Predictions of a model fitted to DFT for known or invented materials (not first-principles results)

We ran ML-r²SCAN shifted to the HSE06 gap on Sr₂Zn₇F₁₈ [P1̄, triclinic] and found that its double refraction at long wavelengths is 0.0080.
When Rb₂WTe₃ [Pbcn, orthorhombic] is calculated with ML-r²SCAN+rVV10 shifted to the HSE06 gap, the double refraction at long wavelengths is 0.31.
We ran ML-r²SCAN+rVV10 shifted to the HSE06 gap on Lu₂NI₃ [C2/m, monoclinic] and found that its double refraction at long wavelengths is 0.071.
We ran ML-r²SCAN shifted to the HSE06 gap on C₂HN₃ [P6₃/mcm, hexagonal] and found that its double refraction at long wavelengths is 0.44.